Estimated by a model fitted to DFT

crystal & theory & remark & ideal work of separation [J m⁻²] \\
\hline
Pm-3m CoAl(110) on R-3m Sr2NI(10-14) & estimated r2SCAN+rVV10 & this method failed a lab check: work of separation & 0.73 \\
I4/mcm RbN3(001) on F-43m InAs(100) & estimated r2SCAN+rVV10 & - & 0.81 \\
Ni$_3$Ge (110) deposited on Sr$_2$PdO$_3$ (001) & estimated r2SCAN+rVV10 & this method failed a lab check: work of separation & 1.88 \\
Cr (110)/CrB-structured YSi (010) & estimated r2SCAN+rVV10 & this method has passed no lab check, and failed one on pairs that react & 2.5 \\